Estimates, from a fitted model

compound | ML-estimated heat conductivity [W/m·K]
CsBiTe$_2$ = 0.57
Co0.94Ni0.06 = 89
Rb(HfSb3)4 = 6.7
Mg$_2$Ge$_{0.22}$Si$_{0.78}$ = 4.06
Te$_3$GeBi = 0.71
Ca$_{2.304}$Mn$_{0.03}$Co$_{0.576}$Fe$_{0.09}$Al$_2$Si$_3$O$_{12}$ = 4.48
Mg$_2$RuO$_2$ = 9.8
Tl$_2$YLu$_{0.92}$Gd$_{0.08}$F$_8$ = 1.19